- Rb8HBr4F3 [R-3m, No. 166]: ML-r2SCAN+rVV10 and r2SCAN polaron mass for electrons 1.37 mₑ
- POF [P2_1, No. 4]: ML-r2SCAN+rVV10 and r2SCAN polaron mass for electrons 2.42 mₑ
- CdAg2SnTeSe5 [P-1, No. 2]: ML-r2SCAN polaron mass for electrons 0.357 mₑ
- MgHgB4Se8 [Cc, No. 9]: ML-r2SCAN+rVV10 and r2SCAN polaron mass for electrons 0.44 mₑ
- SiSe2S [P3m1, No. 156]: ML-r2SCAN+rVV10 and r2SCAN polaron mass for electrons 0.46 mₑ
- Mg7Hf(BO3)6 [R-3, No. 148]: ML-r2SCAN polaron mass for electrons 2.66 mₑ
- Ga7FeO12 [P-1, No. 2]: ML-r2SCAN polaron mass for electrons 8.7 mₑ
- Si4O5(PO4)2 [P1, No. 1]: ML-r2SCAN polaron mass for electrons 0.83 mₑ
- Sr3P4 [Fdd2, No. 43]: ML-r2SCAN+rVV10 and r2SCAN polaron mass for electrons 0.68 mₑ
- MgZn2S3 [Cc, No. 9]: ML-r2SCAN+rVV10 and r2SCAN polaron mass for electrons 0.252 mₑ
- Cs5Pr4Si4O16F [I-4]: ML-r2SCAN polaron mass for electrons 1.64 mₑ
- CaCdO2 [Pna2_1, No. 33]: ML-r2SCAN polaron mass for electrons 0.45 mₑ
- LiScPdSn [R-3m, No. 166]: ML-r2SCAN polaron mass for electrons 1.00 mₑ
- Se2S [C2]: ML-r2SCAN+rVV10 and r2SCAN polaron mass for electrons 0.386 mₑ
- Ba6Ca4V6O25 [P-3]: ML-r2SCAN polaron mass for electrons 14.0 mₑ
- Sr2Sn3O8 [C2/m, No. 12]: ML-r2SCAN polaron mass for electrons 0.49 mₑ
- InAl2S3 [C2/m, No. 12]: ML-r2SCAN+rVV10 and r2SCAN polaron mass for electrons 0.90 mₑ
- CdZnO2 [P-4m2, No. 115]: ML-r2SCAN polaron mass for electrons 0.105 mₑ
- ZnSc2Se4 spinel: ML-r2SCAN polaron mass for electrons 0.255 mₑ
- arsenic pentoxide (As2O5) [C2/c, No. 15]: ML-r2SCAN polaron mass for electrons 0.44 mₑ
- Sr2Zn(BO3)2 [C2/m, No. 12]: ML-r2SCAN polaron mass for electrons 0.87 mₑ
- Ag2BeTiO4 [I-4, No. 82]: ML-r2SCAN polaron mass for electrons 0.72 mₑ
- Zn4TeS3 [R3m, No. 160]: ML-r2SCAN polaron mass for electrons 0.219 mₑ
- Zn4In9Ga3As4Se16 [R3, No. 146]: ML-r2SCAN+rVV10 and r2SCAN polaron mass for electrons 0.119 mₑ